# Approximate values from a learned model for materials that may not exist (not calculations)

Calculations on monoclinic Ag16In15S16SbTe16 (C2, no. 5) with ML-HSEsol yield a predicted band-gap energy of 1.03 eV.